Estimated by a model fitted to DFT

crystal  functional  remark  work of separation W_sep [J m-2]
trigonal Ta2C(0001) on a tetragonal Sn(110) substrate  ML-r2SCAN+rVV10  -  3.26
cubic TiN(100) on a cubic HoTe(100) substrate  ML-r2SCAN+rVV10  -  1.12
cubic MgAu(110) on a hexagonal Sc5Si3(0001) substrate  ML-r2SCAN+rVV10  -  2.13
hexagonal Co(0001) on a hexagonal PdTe(0001) substrate  ML-r2SCAN+rVV10  -  2.34
orthorhombic BaAg2(011) on a monoclinic AlNbO4(110) substrate  ML-r2SCAN+rVV10  this method failed a lab check: work of separation  0.99
hexagonal Sr(0001) on a monoclinic In2Ge2O7(010) substrate  ML-r2SCAN+rVV10  this method failed a lab check: work of separation  2.93
P6/mmm TiB2(10-11) on Imma BaAg2(121)  ML-r2SCAN+rVV10  -  1.75
orthorhombic LaRh(010) on an orthorhombic RuGa2(010) substrate  ML-r2SCAN+rVV10  this method failed a lab check: work of separation  2.6
fcc Rh(100) on an orthorhombic Bi2GeO5(100) substrate  ML-r2SCAN+rVV10  this method failed a lab check: work of separation  1.96
rhombohedral Bi4Se3(0001) on an anti-ThCr2Si2-type Gd2BiO2(001) substrate  ML-r2SCAN+rVV10  -  2.1
Fm-3m Au(100) on P-4m2 AlInAs2(112) [zincblende (110)]  ML-r2SCAN+rVV10  this method failed a lab check: work of separation  1.46
Mg(0001)/rock salt-type LiF(001)  ML-r2SCAN+rVV10  this method failed a lab check: a work of adhesion's change between two substrates  0.22
Im-3m Ir3Ge7(100) on Pm-3m Na3OCl(100)  ML-r2SCAN+rVV10  this method failed a lab check: work of separation  1.26
cubic KCl(110) on a pyrite-type RuTe2(110) substrate  ML-r2SCAN+rVV10  -  0.51
cubic NiMnSb(110) on a tetragonal Ni3P(100) substrate  ML-r2SCAN+rVV10  -  2.86
cubic LaZn(111) on a cubic ZrRu(100) substrate  ML-r2SCAN+rVV10  -  3.85
bcc Li(110) on a tetragonal Ni3P(101) substrate  ML-r2SCAN+rVV10  -  2.47
cubic NdB6(111) on an orthorhombic SrCaSi(100) substrate  ML-r2SCAN+rVV10  this method failed a lab check: work of separation  0.98
α-Cr2O3(01-12) on a hexagonal GaN(11-20) substrate  ML-r2SCAN+rVV10  -  3.11
I4/mmm In(101) on Fm-3m Ir(111)  ML-r2SCAN+rVV10  -  3.18
tetragonal Si3Ge(112) [diamond structure (110)] on a cubic Rb2O(110) substrate  ML-r2SCAN+rVV10  -  0.97
Ni(111)/Zr-ended aluminium diboride-type ZrB2(0001)  ML-r2SCAN+rVV10  this method has passed no lab check, and failed one on pairs that react  5.05
L12 CuAu3(111) on a cubic RbBr(110) substrate  ML-r2SCAN+rVV10  this method failed a lab check: work of separation  0.46
hexagonal Ho(0001) on a δ-Ni2Si(001) substrate  ML-r2SCAN+rVV10  -  3.89
chalcopyrite CuInTe2(110) on a cubic Cs2SnCl6(110) substrate  ML-r2SCAN+rVV10  -  0.16
rhombohedral Ti5Al2C3(0001) on a trigonal Sc2C(0001) substrate  ML-r2SCAN+rVV10  -  3.1
cubic SrHg(100) on a cubic BaSnO3(100) substrate  ML-r2SCAN+rVV10  this method failed a lab check: work of separation  3.24
P6222 NbGe2(10-11) on P63/mmc Ru(0001)  ML-r2SCAN+rVV10  -  3.86
Pm-3n V3Si(110) on Im-3 IrSb3(110)  ML-r2SCAN+rVV10  this method failed a lab check: work of separation  3.44
Al(111)/La-ended X1 oxyorthosilicate-type La2SiO5(010)  ML-r2SCAN+rVV10  this method failed a lab check: a work of adhesion's change between two substrates  1.32
monoclinic TiO(20-1) on a fcc Co(100) substrate  ML-r2SCAN+rVV10  -  3.45
hexagonal Y5Ge3(0001) on a tetragonal TiAl(101) substrate  ML-r2SCAN+rVV10  -  2.3